## CoTi on amorphous HfO2 with 2 O/nm² between them
ML-DFT-r2SCAN results
remark: a learned potential made the glass; this method failed a lab check
EWF: 3.80 eV

## thallium scandium indium sulfide (Tl4ScIn3S8) (space group Cc, monoclinic), (010) face
ML-DFT-r2SCAN results
γ_surf: 0.28 J/m2

## nickel niobate (space group P4_2/mnm, tetragonal)
ML-r²SCAN+U results
bulk modulus B_0: 200 GPa

## Na2CdGeSe4 (space group I-42m)
ML-r²SCAN+rVV10 results
effective hole mass: 0.93 m₀

## film of Co2FeAl(110) on cubic La2O3(110)
ML-r²SCAN+rVV10 results
remark: this method failed a lab check
interfacial work of separation: 1.19 J/m2

## FeCoPt4 intermetallic (space group Cmmm, orthorhombic), (110) face
an ML model of the study of adsorption in HSE06 (starting from r²SCAN's structures) results
HSE06 adsorption energy of NH3: -0.98 eV

## double-layer SbAsO3
ML-r²SCAN+rVV10 results
remark: this method failed a lab check
work of adhesion: 0.358 J/m2

## scandium iridium oxide (Sc2IrO6) (space group P-31m, trigonal), (10-11) face
ML-DFT-r2SCAN results
E_vac − E_VBM: 6.40 eV

## barium copper germanide (BaCuGe) (space group P6_3/mmc, hexagonal), (10-10) face
ML-DFT-r2SCAN results
work function φ: 2.85 eV

## I41/amd TiO2(112) on Pmc21 AlGaN2(010) [wurtzite (10-10)], fit 3
ML-r²SCAN+rVV10 results
remark: this method failed a lab check
interfacial work of separation: 1.48 J/m2

## PdAl3 intermetallic (space group P2_1/m, monoclinic)
ML-DFT-r2SCAN results
predicted bandgap: 0.00 eV

## Sc5TiO5 (space group C2/m), O migration by the vacancy mechanism, path: the easiest
ML-r²SCAN on a learned potential's paths results
migration barrier: 2.45 eV

## CsTlCdSiTe4 (space group Fdd2)
ML-DFT-HSE06 results
predicted bandgap: 2.09 eV

## a-SiO2/(Pr,Rb)O_x/a-HfO2 (Pr:Rb = 75:25 in the interlayer)
ML-DFT-r2SCAN results
remark: a learned potential made the glass; this method failed a lab check; the HfO2 is largely crystalline
threshold voltage shift ΔV_th: -0.989 V

## CeScSb (space group I4/mmm)
ML-DFT-r2SCAN results
Drude plasma frequency: 2.16 eV

## Ga(010)/MgGa2O4(001) (spinel structure) stack
ML-r²SCAN+rVV10 with HSE06 band edges results
n-type SBH: 1.66 eV